Values estimated by a neural network for real and hypothetical materials (not calculations):

We ran ML-r2SCAN+rVV10 on amorphous Sb26As41S33 (remark: a learned potential made the glass) and found that its CN_avg is 2.7. When LiMg2V4Ge8O24 in No. 3 is calculated with ML-r²SCAN, the absolute value of the spin polarization at EF is 77.3 %. When VFeCu2 in No. 123 is calculated with ML-r²SCAN, the inverse volume compressibility is 151 GPa. We ran ML-r2SCAN+rVV10 on Pm-3m LaCd(110) on Pm-3m LaMg(100), fit 2 and found that its shortest interfacial contact distance is 3.15 Å. When SrCa2Sn4IrAu8 in Pm is calculated with ML-r²SCAN, the ε″ (interband, 2 eV) is 17.6. When Co2Ni2Pd5 in No. 12 is calculated with ML-r²SCAN, the magnetization is 0.736 T. When Ba2InTaO6 in No. 149 is calculated with ML-r²SCAN, the largest longitudinal piezoelectric modulus d is 2.1 pC/N. We ran ML-r²SCAN on La2Ag3Zn4Ge in No. 115 (remark: probably metallic, and in good metals electrons carry most of the heat) and found that its amorphous limit of the lattice thermal conductivity is 0.477 W/(m K).